Machine-learning estimates (not simulated directly)

PtTiO₃ (space group Ibca) by ML-r²SCAN+U → predicted band gap 0.36 eV
LiCrWTeO₈ (space group P2), neutral missing oxygen atom (V_O), O-rich growth conditions by ML-r2SCAN → formation energy 2.44 eV
neptunium(IV) bromide (NpBr₄) (space group Pbca) by ML-r²SCAN+rVV10 → mean electron effective mass 16.2 m_e
Sr₁₆Zn₄CuPd₇ (space group Cm) by ML-r2SCAN → bulk modulus 25.7 GPa
Ba₄Ti₃V(BO₃)₈ (space group R-3c) by ML-r²SCAN+rVV10 → hole mass 12.5 m_e
non-crystalline In-Ga-Hf-O (cation ratio In:Ga:Hf = 74:16:10) by ML-r2SCAN (remark: a learned potential made the glass) → static dielectric constant 16.1
Zr2BeO5 (space group Cc) by ML-r²SCAN+U → shear modulus 81 GPa
Li₃Cu₂Al₅S₁₀ (space group P2₁), (100) slab by ML-r2SCAN → surface energy 0.59 J/m2
Ag₂BeGeSe₄ (space group I-4), boron on the germanium site (B_Ge) by ML-HSE06 (remark: further charges may be stable) → transition level above valence band (0/-1) 0.09 eV
Na21Sr2O(CN2)11(NH2) (space group Cm) by ML-HSE06 → predicted band gap 4.38 eV
Ba₂Pt₅N₄ (space group C2/m), (001) slab by ML-r2SCAN → work function 2.37 eV
amorphous La54Si29Mg17 oxide by an ML model of a learned potential → density 4.97 g/cm³